compound	symmetry	case	functional	energy to exchange two nearby atoms [eV]
GaFe	#63	single Ga ↔ Fe site swap, charge: 0	ML-r2SCAN	1.1
rhodium(III) oxide(II)	-	single O ↔ Rh site swap, charge: 0	ML-r2SCAN	6.5
La$_4$Si$_2$O$_7$S$_3$	#141	single S ↔ La site swap, charge: 0	ML-r2SCAN	6.9
MgYRbTe$_3$	#63	single Rb ↔ Y site swap, charge: 0	ML-r2SCAN	2.2